Output of a DFT surrogate for known or invented materials:

With an ML model of a dielectric-dependent hybrid + spin-orbit coupling, we obtain for the β-Al₀.₂₅In₀.₅Ga₁.₂₅O₃/β-(AlₓGa₁₋ₓ)₂O₃ (x = 0.625) heterojunction, coherently strained to (001)-oriented β-AlIn₀.₂₅Ga₀.₇₅O₃ (remark: this method failed a lab check) a band offset CBM(β-Al₁.₂₅Ga₀.₇₅O₃) − CBM(β-Al₀.₂₅In₀.₅Ga₁.₂₅O₃) of 1.33 eV.

Calculations on a substitutional S impurity at the As site in AlAsO₄ (space group C2/m, #12) with ML-r²SCAN with HSE06 band edges (remark: further charges may be stable) yield a (0/+) thermodynamic transition level above the valence band edge of 4.02 eV.

With ML-HSE06 + spin-orbit coupling, we obtain for the ZnS₁₋ₓSeₓ (x = 0.8125)/InₓGa₁₋ₓP (x = 0.25) heterojunction, coherently strained to (110)-oriented GaP₀.₈₁₂₅Sb₀.₁₈₇₅ (remark: this method failed a lab check) a band offset VBM(ZnS₀.₁₈₇₅Se₀.₈₁₂₅) − VBM(In₀.₂₅Ga₀.₇₅P) of -0.50 eV.

Calculations on Sr migration by the vacancy mechanism in Sr2Nb2O7 (space group Cmc21) (charge: 2, path: the easiest) with ML-r²SCAN on a learned potential's paths yield a migration energy of 2.42 eV.

Calculations on Pd(111) on Ta2O5(111) (B-type pentoxide structure) with ML-r²SCAN+rVV10 with HSE06 band edges yield an n-type Schottky barrier of 1.67 eV.

With ML-r2SCAN, we obtain for a-Zr-B-Nb (32 at.% B and 9 at.% Nb, balance Zr) (remark: a learned potential made the glass; the modulus is about 15% above a fully relaxed glass's) a tensile modulus of 119 GPa.

Calculations on MgSe/GaAs on GaAs(001) with ML-HSE06 + spin-orbit coupling (remark: this method failed a lab check) yield a band offset CBM(GaAs) − CBM(MgSe) of -0.40 eV.

With ML-HSE06 + spin-orbit coupling, we obtain for the Si₁₋ₓSnₓ (x = 0.125)/Si₁₋ₓGeₓ (x = 0.875) heterojunction, coherently strained to (001)-oriented Ge (remark: this method failed a lab check) a band offset CBM(Si₀.₁₂₅Ge₀.₈₇₅) − CBM(Si₀.₈₇₅Sn₀.₁₂₅) of 0.51 eV.

With ML-r²SCAN with HSE06's shift, we obtain for non-crystalline bismuth boron tantalum zinc oxide (B/(Bi+B+Ta+Zn) = 0.21, Ta/(Bi+B+Ta+Zn) = 0.14, Zn/(Bi+B+Ta+Zn) = 0.14) (remark: a learned potential made the glass; this method failed a lab check) a predicted E_Tauc of 3.68 eV.

Calculations on a pair of Fe_P and P_Fe antisite defects in Fe₁₂P₅ (space group R32, #155) (charge: 0) with ML-r2SCAN yield a formation energy of a close antisite pair of 1.89 eV.

Calculations on the (100) surface plane of Sc₅VRu₆ (space group Cmmm, #65) with ML-r2SCAN yield an E_vac − EF of 4.10 eV.

With ML-r2SCAN, we obtain for K₂PbTe₂ (space group P2₁/c, #14) an average lattice thermal conductivity κL at 300 K without isotope scattering (Boltzmann transport equation, r2SCAN) of 0.38 W/mK.